Estimates, from a fitted model

Reminder to self: ML-estimated direct gap E_g^d of Rb3SnBrCl4 = 2.83 electron-volts.